Formula  Space group  Method  Result
AgIn₅Se₈  P4̄2m  ML-r²SCAN+rVV10  zero-point vibrational energy 24.2 meV/atom
Gd4Si2O7S3  I41/amd  ML-r²SCAN  m_h* (ab plane) 3.2 m_0
TaAuGa  P6₃mc  ML-r²SCAN  bulk modulus (K) 170 GPa
SrCa₂Lu₂SnTe₄S₄  P1̄  ML-r²SCAN  hole–LO-phonon Fröhlich coupling α_h 1.47
Ba₃ZrS₅  I4/mcm  ML-r²SCAN  E_g (r2SCAN, no SOC) 1.84 eV
HfMnRuSi  P4/mmm  ML-r²SCAN  D(E_F) 0.388 per eV per atom
Fm-3m BaTe(100) on Ibam SiS2(010)  -  ML-r²SCAN+rVV10  minimum interfacial distance 3.51 Å
SrLa3NiGaO8  Pm  ML-r²SCAN+U  separation of the two highest valence bands in the VBM spin channel 0.252 eV